# Predictions of a model fitted to DFT for possibly hypothetical materials

ML-r²SCAN+rVV10 run on amorphous B46C24H27Si3 at 2.004 g/cm³ (remark: a learned potential made the glass) finished: Young's modulus = 182 GPa
ML-r²SCAN with HSE06's shift run on amorphous Si25Al52Se23 (remark: a learned potential made the glass; this method failed a lab check) finished: estimated Tauc gap = 1.72 eV